ML-r²SCAN+rVV10 with HSE06 band edges gives monolayer arsenene on Pb(111) (remark: this method failed a lab check) an n-type Schottky barrier of 0.59 eV. ML-r²SCAN+rVV10 with HSE06 band edges predicts that Ca₃Ti₂O₇(100) (Cmc2₁) on a V₂O₅(001) (P2₁/m) substrate has a VBO (Ca₃Ti₂O₇ relative to V₂O₅) of 1.89 eV. ML-r²SCAN predicts that a neutral missing Si atom in C₁₆Si₁₅Ti (P3m1) (Si-rich growth conditions) has a formation enthalpy of 5.79 eV. ML-HSE gives H₂₈C₂₅N₁₂ (Fdd2) a high-frequency dielectric constant of 2.61. ML-r²SCAN+rVV10 with HSE06 band edges gives Al(100) (Fm-3m) on BaTe(100) (Fm-3m) (remark: this method failed a lab check) an n-type Schottky barrier of 0.72 eV. ML-r²SCAN+rVV10 predicts that CoAl(110) bonded to orthorhombic perovskite-type YAlO₃(100) (remark: this method failed a lab check) has a work of interfacial separation per unit area of 1.50 J/m². ML-r²SCAN gives Ca₄Ge₁₈La₂Mg₉Y₂Zr (R3m) an estimated energy gap of 0.00 eV. ML-HSE06 + SOC predicts that the junction between MgₓZn₁₋ₓO (x = 0.25) and GaN, coherently strained to (0001)-oriented GaN (remark: this method failed a lab check) has a CBO (GaN relative to Mg₀.₂₅Zn₀.₇₅O) of 0.01 eV. ML-r²SCAN with HSE06 band edges gives Mg on In's site in In3GaP4 (P-43m) (remark: further charges may be stable) a (0/-) CTL above the VBM of 0.05 eV. ML-r²SCAN predicts that the (101) surface of Hf3In2Ga (P4/mmm) has a surface energy σ of 1.54 J/m². ML-r²SCAN gives amorphous Zr-B-W (14 at.% B and 6 at.% W, balance Zr) (remark: a learned potential made the glass) an E_form of 0.00 eV atom⁻¹. ML-HSE predicts that Cs₂Nb₂O₇Ra (C2/m) has an estimated energy gap of 3.40 eV. ML-HSE predicts that Ca₂CoGe₂O₇ (P-42₁m) has an estimated energy gap of 3.47 eV. ML-r²SCAN+rVV10 predicts that Cs(H2S)(SH) (P-1) has an average electron effective mass of 0.53 m_0. ML-HSE predicts that CaCuMg₃₀O₃₂ (P4/mmm) has a high-frequency dielectric constant of 2.99. ML-r²SCAN+U gives NiO₆Os₂ (R3) a bulk modulus B0 of 181 GPa.